Machine-learning estimates, not calculations

{"compound": "Mo3Te4(11-20)/Ir(111) interface", "method": "ML-estimated r2SCAN+rVV10", "work of interfacial separation [J/m^2]": 2.2}
{"compound": "Co2FeSi(111)/AgScSe2(10-10) interface", "method": "ML-estimated r2SCAN+rVV10", "remark": "this method failed a lab check: work of separation", "work of interfacial separation [J/m^2]": 2.3}
{"compound": "C2/m NbSb2(10-1) on P6/mmm LaZn5(11-21)", "method": "ML-estimated r2SCAN+rVV10", "work of interfacial separation [J/m^2]": 1.6}
{"compound": "Pd(100)/TiSb2(112) interface", "method": "ML-estimated r2SCAN+rVV10", "work of interfacial separation [J/m^2]": 3.4}
{"compound": "P-3m1 NiTe2(0001) on P-3m1 ZrTe2(0001)", "method": "ML-estimated r2SCAN+rVV10", "work of interfacial separation [J/m^2]": 0.4}
{"compound": "CuGaS2(101)/LiCl(100) interface", "method": "ML-estimated r2SCAN+rVV10", "work of interfacial separation [J/m^2]": 0.2}
{"compound": "Nb(110)/CoPt(100) interface", "method": "ML-estimated r2SCAN+rVV10", "work of interfacial separation [J/m^2]": 5.2}
{"compound": "corundum-type Ga2O3(0001) with an Al(001) overlayer", "method": "ML-estimated r2SCAN+rVV10", "remark": "this method failed a lab check: a work of adhesion's change between two substrates", "work of separation (WoS) [J/m^2]": 1.6}
{"compound": "cubic C(111)/Mg2Si(110) interface", "method": "ML-estimated r2SCAN+rVV10", "work of interfacial separation [J/m^2]": 3.6}
{"compound": "Ti8C5(01-12)/Ta2C(10-10) interface", "method": "ML-estimated r2SCAN+rVV10", "work of interfacial separation [J/m^2]": 4.4}
{"compound": "Fm-3m La(111) on P63/mmc LiNbO2(0001)", "method": "ML-estimated r2SCAN+rVV10", "remark": "this method failed a lab check: work of separation", "work of interfacial separation [J/m^2]": 0.8}
{"compound": "Fm-3m LaH2(110) on F-43m NdPdBi(110)", "method": "ML-estimated r2SCAN+rVV10", "remark": "this method failed a lab check: work of separation", "work of interfacial separation [J/m^2]": 1.4}
{"compound": "I4/mmm HfH2(101) on I-42d MgGeP2(001)", "method": "ML-estimated r2SCAN+rVV10", "remark": "this method failed a lab check: work of separation", "work of interfacial separation [J/m^2]": 2.2}
{"compound": "Be(0001)/Nb2B3(010) interface", "method": "ML-estimated r2SCAN+rVV10", "work of interfacial separation [J/m^2]": 3.9}
{"compound": "Nb3Au(110)/Ag(100) interface", "method": "ML-estimated r2SCAN+rVV10", "work of interfacial separation [J/m^2]": 3}
{"compound": "Cu3Au(111)/TiW(100) [bcc (100)] interface", "method": "ML-estimated r2SCAN+rVV10", "work of interfacial separation [J/m^2]": 3.5}
{"compound": "CoGe(100)/Pt2Si(101) interface", "method": "ML-estimated r2SCAN+rVV10", "work of interfacial separation [J/m^2]": 2.7}
{"compound": "P63/mmc Sc2O2S(0001) on Fm-3m PbF2(111)", "method": "ML-estimated r2SCAN+rVV10", "work of interfacial separation [J/m^2]": 0.7}
{"compound": "LaMg2(111)/NdSb(100) interface", "method": "ML-estimated r2SCAN+rVV10", "work of interfacial separation [J/m^2]": 1.3}
{"compound": "RbN3(100)/MgTe(10-10) interface", "method": "ML-estimated r2SCAN+rVV10", "work of interfacial separation [J/m^2]": 0.4}
{"compound": "Ni(100)/Ta(100) interface", "method": "ML-estimated r2SCAN+rVV10", "work of interfacial separation [J/m^2]": 4.6}
{"compound": "WSi2(001)/α-W(111) interface", "method": "ML-estimated r2SCAN+rVV10", "work of interfacial separation [J/m^2]": 4.8}
{"compound": "IrO2(100)/SmSI(0001) interface", "method": "ML-estimated r2SCAN+rVV10", "remark": "this method failed a lab check: work of separation", "work of interfacial separation [J/m^2]": 0.4}
{"compound": "FePt(100)/BaAg2(011) interface", "method": "ML-estimated r2SCAN+rVV10", "work of interfacial separation [J/m^2]": 2}